Task: estimate the ML-r2SCAN+rVV10 result for Cmc21 Ge2ON2(110) on P63/mmc MoS2(0001), fit 2 (remark: this method failed a lab check).
Answer: work of separation 0.34 J/m²

Task: estimate the ML-DFT (r2SCAN) result for P (C2).
Answer: electronic permittivity by r2SCAN 7.17

Q: What does ML-HSE06+SOC give for Al0.125Ga0.875As0.8125P0.1875/AlAs on GaAs(001) (remark: this method failed a lab check)?
A: The electron barrier from the first layer into the second is -0.09 eV.

Q: What does ML-DFT (r2SCAN) give for YGeBO5 (P3_121)?
A: The hole mass is 2.66 m_e.

Task: estimate the ML-DFT (r2SCAN) result for hafnium tantalum niobium nitride (Hf11Ta3Nb2N16) (Cmcm).
Answer: shear modulus 170 GPa

Task: estimate the ML-DFT (r2SCAN) result for intermetallic ZrCoGa5 (P-4).
Answer: energy of formation -0.36 eV per atom

Task: estimate the ML-RPBE result for the (112) facet of chromium monosilicide (I4_1/amd).
Answer: adsorption energy of H by RPBE -0.22 eV

Task: estimate the ML-r2SCAN+rVV10 result for CdHg3Te4 (I-42m).
Answer: shear modulus 13.0 GPa

Q: What does ML-r2SCAN, without spin-orbit coupling, over all directions give for sodium hafnium zinc nitride (Na2Hf3Zn3N12) (R3m)?
A: The mean electron mass is 1.33 electron masses.

Task: estimate the ML-DFT (r2SCAN) result for the (12-38) facet of barium niobium oxide (Ba3Nb2O8) (R-3m).
Answer: surface energy 0.63 J/m²

Q: What does an ML model of a learned potential give for Ge0.31Sb0.14Te0.33Se0.22 glass?
A: The density is 5.27 g/cm³.

Q: What does ML-hybrid DFT (HSE06) give for the (10-1) facet of silicon disulfide (P2_1/c) (from the bulk band edges)?
A: The ionization potential is 7.46 eV.

Q: What does ML-r2SCAN+rVV10 give for a film of Y(0001) on MoSi2(101) (remark: this method failed a lab check)?
A: The work of separation is 3.57 J/m².

Task: estimate the ML-DFT (r2SCAN) result for Cu0.74Ta0.14B0.12 glass (remark: a learned potential made the glass).
Answer: formation energy 0.09 eV/atom

Q: What does ML-G0W0 with spin-orbit coupling give for zinc cadmium selenide (Zn2CdSe3) (Cc)?
A: The estimated band gap is 2.22 eV.

Q: What does ML-DFT (r2SCAN) give for Hf and Ce on each other's sites in CeHf7O16 (Fm-3m) (charge: 0)?
A: The energy to exchange two nearby atoms is 0.24 eV.